# ML estimates (not calculations)

| crystal | space group | functional | maximum squared thickness-shear coupling factor [%] |
|---|---|---|---|
| Be2AlCd3Ga3Se8O | Imm2 | ML-r²SCAN+rVV10 and r²SCAN | 1.2 |
| ZnInPSe | R3m | ML-DFT (r2SCAN) | 0.1 |
| Li2ZnSeS | P3m1 | ML-DFT (r2SCAN) | 4.5 |
| CdGaInSe4 | I-4 | ML-r²SCAN+rVV10 and r²SCAN | 2.2 |
| Be2SeS | I-42d | ML-r²SCAN+rVV10 and r²SCAN | 1.2 |
| Cu2Ga2Se3S | C2 | ML-DFT (r2SCAN) | 0.0 |
| ScLa3O6 | C2 | ML-r²SCAN and HSE06 | 0.3 |
| Ra3Al3Zn2F19 | R3 | ML-DFT (r2SCAN) | 2.2 |
| In5Sb3Se3 | Pmm2 | ML-r²SCAN+rVV10 and r²SCAN | 2.7 |
| RaAlF5 | P212121 | ML-DFT (r2SCAN) | 0.6 |
| Zn7Br2F12 | P-6 | ML-DFT (r2SCAN) | 1.4 |
| Mg4MnTe5 | P3m1 | ML-r²SCAN+rVV10 and r²SCAN | 2.2 |
| Ti11Mn7Cu2O20 | Cm | ML-PBEsol+U | 0.6 |
| AsOF | P21 | ML-r²SCAN+rVV10 and r²SCAN | 9.6 |
| Ag2HgGeS4 | Pmn21 | ML-r²SCAN+rVV10 and r²SCAN | 8.0 |
| CoMnSbO6 | P42nm | ML-r²SCAN+U | 0.1 |
| Mg2MoO4(IrO3) | P21 | ML-DFT (r2SCAN) | 3.1 |
| Zn5In2O8 | I-4m2 | ML-r²SCAN+rVV10 and r²SCAN | 3.1 |
| MgHgSnS4 | I-4 | ML-r²SCAN+rVV10 and r²SCAN | 6.4 |
| MnNiP4O12 | C2 | ML-r²SCAN+U and HSE06 | 2.2 |
| Sr2TeSe | P3m1 | ML-r²SCAN+rVV10 and r²SCAN | 2.3 |
| BeMnTi2O6 | R3 | ML-r²SCAN+U and HSE06 | 1.3 |
| POF | P21 | ML-r²SCAN+rVV10 and r²SCAN | 6.1 |
| AlIn4Ga2P7 | R3m | ML-r²SCAN+rVV10 and r²SCAN | 0.1 |